# Machine-learning estimates for possibly hypothetical materials (not calculations)

Crystal	Space group	Method	Vibrational free energy (50 K) [meV/atom]
Ca2Cr2N7	C2/m	ML-r2SCAN+U	80.6
C13H8O3S	C2/c	ML-r2SCAN+rVV10	197.3
Nb10Cu4Pd6Pb5O45	Cmc21	ML-r²SCAN	63.9
Mn2FePt3	R3	ML-r²SCAN	27.1